compound; symmetry; method; remark; result
triclinic AlVSi7O18; P1; ML-HSE06; -; clamped-ion dielectric permittivity ε(∞) 2.31
orthorhombic Al3BC3(201) slab; Pnma; ML-r2SCAN; -; ionization potential 4.55 eV
gallium nitride–a-La0.6Zr0.4O1.7 interface; -; ML-r2SCAN with hybrid band edges; "a learned potential made the glass; this method failed a lab check"; conduction band discontinuity (barrier for electrons) 1.72 eV
BaAl6BSbO13; P-1; ML-r2SCAN; -; static dielectric constant κ 8.1